All values below are estimates from a machine-learned model of what the named method would give, not calculations or measurements. Some random noise has been added.

We report the ML-hybrid DFT (HSE06) association energy (neutral defects, positive means attraction) for the chromium-sulfur pair (Cr_Ge–S_Ge) in Ge as 2.3 eV.
For a vacant site bordered by one In and two P in substitutional positions in diamond cubic silicon, the cluster binding energy (isolated neutral vacancy and dopants minus the neutral cluster) at the ML-hybrid DFT (HSE06) level of theory is about 5.40 eV.
Checked the ML-hybrid DFT (HSE06) pair binding energy (isolated defects minus complex) for neutral pair from neutral constituents for Cu on Si's site next to N on Si's site in diamond cubic Si (Fd-3m) and got 1.9 eV.
The short answer is that the ML-hybrid DFT (HSE06) incremental binding energy (separate cluster and interstitial minus the combined complex, all neutral) for interstitial Cl bound to a vacant site bordered by three B in substitutional positions in Ge is 4.3 eV.
For the As_Ge-Cl_i complex in diamond-cubic germanium, we find the ML-hybrid DFT (HSE06) association energy for neutral pair from neutral constituents (positive if bound) to be 0.9 eV.
Checked the ML-hybrid DFT (HSE06) binding energy (positive if they attract) (between neutral defects) for Sc on Ge's site next to interstitial Zr in zinc-blende SiGe (F-43m, an ordered alloy) and got 2.00 eV.
We consider Sr on Ge's site next to interstitial Cu in diamond-cubic Ge (Fd-3m), for which the ML-hybrid DFT (HSE06) association energy (energy cost of separating the pair) for neutral pair from neutral constituents is 1.92 eV.
The pairing energy for neutral defects (positive if bound) obtained with ML-hybrid DFT (HSE06) for a nearest-neighbor Au_Si–Liᵢ pair in zincblende Si₀.₅Ge₀.₅ (F4̄3m, #216, ordered alloy phase) is about 1.5 eV.
If ML-hybrid DFT (HSE06) is used for an Ag–Te defect pair (Ag_i–Te_Ge) in diamond-cubic germanium, the resulting binding energy (positive if they attract) (between neutral defects) is about 0.1 eV.
According to ML-hybrid DFT (HSE06), the binding energy for neutral defects (positive if bound) for Bi(Ge)-Ta(Ge) in zinc-blende SiGe (an ordered alloy) equals 0.4 eV.
